Task: estimate the ML-r²SCAN+rVV10 with HSE06 band edges result for an orthorhombic Cu3Al(021) contact to monoclinic Bi2O3(010) (remark: this method failed a lab check).
Answer: n-type Schottky barrier 0.9 eV

Task: estimate the ML-r²SCAN with HSE06 band edges result for the O self-interstitial in KTa3O6(SeO3)2 (space group P-3m1, #164) (at the chemical potential limit most favorable to the defect) (remark: further charges may be stable).
Answer: formation energy with the Fermi level at midgap 2.3 eV

Q: What does ML-r2SCAN give for a neutral missing Se atom in Ca4SiSe2 (space group Cc, #9) (Se-rich growth conditions)?
A: The formation energy E_f is 4.8 eV.

Q: What does ML-r2SCAN give for SrAl2SnAs3P (space group Fdd2)?
A: The electronic contribution to the dielectric constant from r2SCAN is 9.

Q: What does ML-r2SCAN give for V3W on amorphous HfO2 with 4.5 O/nm² between them (remark: a learned potential made the glass; this method failed a lab check)?
A: The effective gate work function φ_m,eff is 4.0 eV.

Q: What does ML-r2SCAN give for BaBiPuO6 (space group P-31c)?
A: The hole eff. mass is 4 m_e.

Task: estimate the ML-r2SCAN result for Mo and Nb on each other's sites in NbMo (space group Cmmm) (charge: 0).
Answer: close anti-site pair energy 0.1 eV

Q: What does ML-r²SCAN+rVV10 give for amorphous Ti74La18Ge8 oxide (remark: a learned potential made the glass)?
A: The Young modulus is 109 GPa.

Q: What does ML-r2SCAN give for the (111) facet of Ba3NdRu2O9 (space group Fdd2, #43) (from the bulk band edges) (remark: 4f levels left out)?
A: The ionization energy is 2.8 eV.

Task: estimate the ML-r²SCAN with HSE06 band edges result for the Si(111)–Sc5Si3 interface, with Bi segregation (remark: this method failed a lab check).
Answer: n-type Schottky barrier 0.2 eV

Task: estimate the ML-r²SCAN+rVV10 with HSE06 band edges result for single-layer Bi2Te3/Cd(0001) (remark: this method failed a lab check).
Answer: n-type Schottky barrier -0.8 eV

Task: estimate the ML-r2SCAN result for the (110) surface of Nb3TiGe (space group Cmmm).
Answer: surface energy 2.1 J/m^2

Q: What does ML-HSE06 give for interstitial Si in Si2ON2 (space group Cmc21) (remark: further charges may be stable)?
A: The (0/−1) acceptor level above the valence band is 4.6 eV.

Q: What does ML-r2SCAN give for Ho3NSe3 (space group C2/c, #15)?
A: The modulus of elasticity in shear is 37 GPa.

Q: What does ML-r2SCAN give for Mo alloyed with Sn (T = 450 K)?
A: The grain boundary segregation free energy is -0.9 eV.

Q: What does ML-r2SCAN give for Sr2ZnO2Cl2 (space group I4/mmm, #139) (remark: without LO-TO splitting)?
A: The highest-frequency Γ mode without LO–TO splitting is 504 1/cm.